Approximate values from a learned model for possibly hypothetical materials (not first-principles results):

ML-r²SCAN run on In4Co8CuSnGe8 (P-1) finished: predicted bandgap energy = 0.0 eV
ML-r2SCAN with HSE06 band edges run on BaF2 (Fm-3m), interstitial Cu, in the growth that favours it most (remark: further charges may be stable) finished: defect formation energy with E_F halfway between the VBM and CBM = 2.6 eV
ML-r²SCAN run on La₃CoSi₂ (111) surface (Pnma) finished: E_vac − E_F = 2.7 eV
ML-r²SCAN run on SrAu₆Mg (P4/mmm) finished: plasma frequency ω_p = 5.4 eV
an ML model of a learned potential run on non-crystalline Te₀.₄₇Mg₀.₃₅Sc₀.₁₈O₁.₅₆ finished: density (d) = 4.2 g cm⁻³
ML-HSE06 + SOC run on Cd₀.₉₃₇₅Zn₀.₀₆₂₅Te/MgTe interface, coherently strained to (001)-oriented MgS₀.₃₁₂₅Te₀.₆₈₇₅ (remark: this method failed a lab check) finished: valence band offset of Zn₀.₀₆₂₅Cd₀.₉₃₇₅Te with respect to MgTe = 0.8 eV
ML-HSE06 run on Na₂AsSe₂S (C2/m), S self-interstitial (remark: further charges may be stable) finished: donor level (+1/0) above E_v = 0.4 eV
ML-r2SCAN with HSE06 band edges run on HfPd₃ contact on ZnO (101̄0) (remark: this method failed a lab check) finished: electron Schottky barrier = -0.1 eV